Calculated results with some random noise added

approximate HSE06 run on alpha-quartz silica, complex formed by zirconium at the silicon position and an oxygen interstitial (Zr_Si–Oᵢ) finished: binding energy (Fermi level in the middle of the gap, positive if bound) = 0.97 eV
approximate HSE06 run on monoclinic HZO (#7), complex formed by aluminum at the zirconium position and lanthanum at the hafnium position (Al_Zr–La_Hf), ordered alloy phase (remark: the host may rearrange around Al_Zr–La_Hf(0)) finished: binding energy (neutral pair from neutral constituents, positive if bound) = 1.29 eV
approximate r²SCAN run on bixbyite indium oxide (#206), Clᵢ diffusion, q=+1 finished: E_m (3D) = 1.53 eV
approximate r²SCAN run on bulk 2H-tungsten disulfide (#194), Bᵢ diffusion, q=-1 finished: barrier to migration along the (0 0 1) plane = 1.34 eV
approximate HSE06 run on zinc telluride, complex formed by chlorine at the tellurium position and hydrogen in an interstitial position (Cl_Te–Hᵢ) finished: charge-state transition level (0/+2) referenced to the VBM = 0.53 eV
approximate HSE06 run on monoclinic HfO2 (P21/c), Sn on Hf's site next to Ti on Hf's site finished: binding energy (Sn_Hf⁰ + Ti_Hf⁰ ⇌ (Sn_Hf-Ti_Hf)⁰, positive if bound) = -0.52 eV
approximate HSE06 run on monoclinic zirconia (#14), complex formed by lanthanum at the zirconium position and lanthanum at the zirconium position (La_Zr–La_Zr) (remark: the host may rearrange around La_Zr–La_Zr(0)) finished: binding energy (La_Zr⁰ + La_Zr⁰ ⇌ (La_Zr-La_Zr)⁰, positive if bound) = 0.97 eV
approximate r²SCAN run on copper, Heᵢ diffusion finished: E_m (3D) = 0.54 eV
approximate HSE06 run on Si2N2O (Cmc21), F on O's site next to a vacancy of N (remark: F_O–v_N(0) can rearrange into a lower defect; F_O–v_N can rearrange into a lower defect) finished: charge-state transition level (0/+2) referenced to the VBM = 1.9 eV
approximate HSE06 run on beta-gallium oxide (#12), complex formed by calcium at the gallium position and tin at the gallium position (Ca_Ga–Sn_Ga) finished: binding energy (Ca_Ga⁻¹ + Sn_Ga⁺¹ ⇌ (Ca_Ga-Sn_Ga)⁰, positive if bound) = 0.61 eV
approximate r²SCAN run on corundum alumina (#167), Snᵢ diffusion, q=0 (remark: In r2SCAN a form with the displaced host atom further from the guest, or the host further rearranged, lies up to 0.4 eV below the lowest compact form) finished: E_m (3D) = 2.42 eV
approximate HSE06 run on hexagonal germanium dioxide, complex formed by fluorine at the oxygen position and fluorine at the oxygen position (F_O–F_O) finished: charge-state transition level (0/+2) referenced to the VBM = 3.14 eV
approximate HSE06 run on cubic scandium oxide (#206), complex formed by nitrogen at the oxygen position and silicon at the scandium position (N_O–Si_Sc) finished: binding energy (N_O⁺⁴ + Si_Sc⁺¹ ⇌ (N_O-Si_Sc)⁺⁵, positive if bound) = 0.3 eV
approximate HSE06 run on diamond cubic Si (Fd-3m), Ga on Si's site next to interstitial Li finished: binding energy (Fermi level at the conduction band minimum, positive if bound) = 0.29 eV
approximate HSE06 run on aluminum nitride, complex formed by zinc at the aluminum position and zinc at the aluminum position (Zn_Al–Zn_Al) finished: binding energy (Zn_Al⁻¹ + Zn_Al⁻¹ ⇌ (Zn_Al-Zn_Al)⁻², positive if bound) = -0.83 eV
approximate r²SCAN run on cuprite cuprous oxide (#224), Beᵢ diffusion, q=+2 (remark: In r2SCAN a form with the displaced host atom further from the guest, or the host further rearranged, lies up to 0.1 eV below the lowest compact form; The lowest form's or the saddle's largest moves, in the smaller cell and then in HSE06, add up to over 0.8 Å, so HSE06's value is less sure) finished: E_m (3D) = 0.37 eV
approximate HSE06 run on monoclinic IGZO (#10), complex formed by nitrogen at the oxygen position and fluorine in an interstitial position (N_O–Fᵢ), ordered alloy phase (remark: N_O–F_i(0) can rearrange into a lower defect; the host may rearrange around N_O–F_i(0); N_O–F_i can rearrange into a lower defect; F_i can rearrange into a lower defect) finished: binding energy (neutral pair from neutral constituents, positive if bound) = 1.15 eV
approximate HSE06 run on 4H-silicon carbide, complex formed by a silicon-on-carbon antisite and fluorine in an interstitial position (Si_C–Fᵢ) finished: binding energy (Si_C⁺¹ + Fᵢ⁺¹ + h⁺ ⇌ (Si_C-Fᵢ)⁺³, positive if bound) = 2.54 eV
approximate r²SCAN run on zinc-blende boron arsenide (#216), migration of the Ti_B–V_B pair, q=-2 (remark: In r2SCAN, at the lowest form, the triplet lies only +0.22 eV from the closed shell before it relaxes, and it has a path only in the smaller cell) finished: E_m (3D) = 3.9 eV
approximate HSE06 run on gallium nitride, complex formed by arsenic at the nitrogen position and oxygen at the nitrogen position (As_N–O_N) finished: binding energy (As_N⁰ + O_N⁺¹ ⇌ (As_N-O_N)⁺¹, positive if bound) = 0.01 eV
approximate HSE06 run on zinc-blende SiGe (F-43m), B on Ge's site next to interstitial O, an ordered alloy finished: binding energy (neutral pair from neutral constituents, positive if bound) = 0.37 eV
approximate HSE06 run on zinc selenide, complex formed by lithium at the zinc position and hydrogen in an interstitial position (Li_Zn–Hᵢ) finished: binding energy (Li_Zn⁻¹ + Hᵢ⁺¹ ⇌ (Li_Zn-Hᵢ)⁰, positive if bound) = 0.89 eV
approximate r²SCAN run on Au (Fm-3m), Ta migration by the vacancy mechanism, fcc, on Au's site, paired with a vacancy of Au finished: E_m (3D) = 1.76 eV
approximate HSE06 run on tetragonal zirconium silicate (#141), oxygen–zirconium divacancy (V_O–V_Zr) (remark: the host may rearrange around v_O–v_Zr(+3); v_O–v_Zr(+3) may not be converged; the host may rearrange around v_O–v_Zr(+2); v_O–v_Zr(+2) may not be converged) finished: charge-state transition level (+2/+3) referenced to the VBM = 0.19 eV
approximate HSE06 run on zinc oxide, complex formed by lithium at the zinc position and sodium at the zinc position (Li_Zn–Na_Zn) (remark: a level of Li_Zn(0) may be missing; Li_Zn probably holds its hole too weakly here; a level of Na_Zn may be missing) finished: binding energy (Fermi level at the valence band maximum, positive if bound) = 0.35 eV
approximate HSE06 run on zinc-blende GaAs (F-43m), Ga on As's site next to Te on As's site finished: binding energy (Ga_As⁻² + Te_As⁺¹ ⇌ (Ga_As-Te_As)⁻¹, positive if bound) = 0.22 eV
approximate HSE06 run on cassiterite (tin dioxide), complex formed by fluorine at the oxygen position and nitrogen at the oxygen position (F_O–N_O) finished: binding energy (F_O⁺¹ + N_O⁻¹ ⇌ (F_O-N_O)⁰, positive if bound) = 0.36 eV
approximate HSE06 run on molybdenite (molybdenum disulfide) (#194), complex formed by phosphorus at the sulfur position and tantalum at the molybdenum position (P_S–Ta_Mo) finished: binding energy (P_S⁻¹ + Ta_Mo⁻¹ ⇌ (P_S-Ta_Mo)⁻², positive if bound) = -0.43 eV
approximate HSE06 run on hexagonal boron nitride, complex formed by a boron-on-nitrogen antisite and magnesium at the boron position (B_N–Mg_B) finished: charge-state transition level (-1/0) referenced to the VBM = 3.52 eV
approximate HSE06 run on cubic diamond (carbon), complex formed by a magnesium substitutional and a nitrogen substitutional (Mg_C–N_C) finished: binding energy (Mg_C⁰ + N_C⁺¹ ⇌ (Mg_C-N_C)⁺¹, positive if bound) = 3.14 eV
approximate HSE06 run on A-type lanthanum oxide, complex formed by germanium at the lanthanum position and the oxygen vacancy (Ge_La–V_O) finished: charge-state transition level (-3/-1) referenced to the VBM = 4.3 eV
approximate HSE06 run on LiTaO3 (R3c), F migration by the interstitial mechanism, rhombohedral, charge -1 finished: E_m (3D) = 0.68 eV